Q: What does ML-r²SCAN+rVV10 with HSE06 band edges give for an I dopant on a Te site in CdTe (cadmium telluride) in No. 186 (remark: further charges may be stable)?
A: The ε(+/0) − Ev is 1.61 eV.

Q: What does ML-r²SCAN with HSE06 band edges give for S on the Nb site in K3NbS4 (potassium niobium sulfide) in No. 62 (remark: further charges may be stable)?
A: The ε(+/0) − Ev is 1.28 eV.

Task: estimate the ML-HSE06 result for a Se dopant on a P site in Au3SnP7 (gold tin phosphide) in No. 11 (remark: further charges may be stable).
Answer: ε(+/0) − Ev 0.46 eV

Q: What does ML-HSE06 give for a W dopant on a Mg site in Mg3AlN3 (magnesium aluminum nitride) in No. 123 (remark: further charges may be stable)?
A: The ε(+/0) − Ev is 1.59 eV.

Q: What does ML-DD-RSH-CAM give for Ca on Sr's site in Sr2InSbO6 in Fm-3m (remark: further charges may be stable)?
A: The ε(+/0) − Ev is 1.23 eV.

Q: What does ML-DD-RSH-CAM give for a Br dopant on a S site in Rb2Sb4S7 in No. 2 (remark: further charges may be stable)?
A: The ε(+/0) − Ev is 1.92 eV.

Task: estimate the ML-r²SCAN+rVV10 with HSE06 band edges result for an O dopant on a N site in Ba2GaGeN in No. 11 (remark: further charges may be stable).
Answer: ε(+/0) − Ev 0.35 eV

Task: estimate the ML-HSE06 result for an Al dopant on a C site in Be2C (beryllium carbide) in No. 225 (remark: further charges may be stable).
Answer: ε(+/0) − Ev 0.98 eV

Q: What does ML-DD-RSH-CAM give for interstitial Te in Au2(SeO3)2(SeO4) in Cmc21 (remark: further charges may be stable)?
A: The ε(+/0) − Ev is 2.87 eV.

Q: What does ML-DD-RSH-CAM give for the O vacancy in Pb3TeO6 in No. 12 (remark: further charges may be stable)?
A: The ε(+/0) − Ev is 2.04 eV.

Task: estimate the ML-HSE06 result for a native O interstitial in YSbO4 in No. 14 (remark: further charges may be stable).
Answer: ε(+/0) − Ev 1.11 eV

Q: What does ML-HSE06 give for the O vacancy in Ba8Ca3ZnO12 (barium calcium zinc oxide) in No. 44 (remark: further charges may be stable)?
A: The ε(+/0) − Ev is 3.28 eV.